Machine-learning estimates, not calculations

crystal & theory & work per unit area to separate the interface into two free surfaces [J m⁻²] \\
\hline
Cmcm Hf$_3$AlN(001)/Fm$\bar{3}$m AcH$_2$(110) & surrogate r2SCAN+rVV10 & 1.8 \\